CsGaAl₂Cl₈ (R3̄) | ML-HSE06 | predicted bandgap energy: 5.5 eV
BiPd₅Rh₃Au (P4̄) | ML-HSE06 | predicted bandgap energy: 0.0 eV
AlB₄O₆N (F4̄3m) | ML-HSE06 | predicted bandgap energy: 7.6 eV
BaBe₂As₂ (P3̄m1) | ML-HSE06 | predicted bandgap energy: 0.7 eV
LiTaS₃ (C2/m) | ML-HSE06 | predicted bandgap energy: 1.6 eV
LaYFeVO₆ (P2₁) | ML-DD-RSH-CAM with spin-orbit coupling | predicted bandgap energy: 2.5 eV
BeCdGe₂N₄ (Pc) | ML-HSE06+D3 | predicted bandgap energy: 3.4 eV
NiPtSe4 (P2/m) | ML-HSE06 | predicted bandgap energy: 0.0 eV
Li₃Hg₂IrSe₆ (C2/m) | ML-HSE06 | predicted bandgap energy: 0.0 eV
MgSc2F8 (I-42m) | ML-HSE06 | predicted bandgap energy: 8.8 eV
BaSbO₂I (Cmcm) | ML-GW (G0W0@r2SCAN) | predicted bandgap energy: 4.6 eV
Sr₂Sb₂O₇ (strontium pyroantimonate) (C2/c) | ML-GW (G0W0@r2SCAN) | predicted bandgap energy: 4.2 eV
HfZrBeGe3Se (Cmcm) | ML-HSE06 | predicted bandgap energy: 0.0 eV
Cs₂KNbTe₄ (I4̄2m) | ML-G0W0 with spin-orbit coupling | predicted bandgap energy: 2.2 eV
ordered In₀.₅Ga₀.₅S (P2₁/m) | ML-DD-r2SCANH with spin-orbit coupling | predicted bandgap energy: 2.2 eV
PdOBr₂ (P6₃/mmc) | ML-HSE06+D3 | predicted bandgap energy: 1.3 eV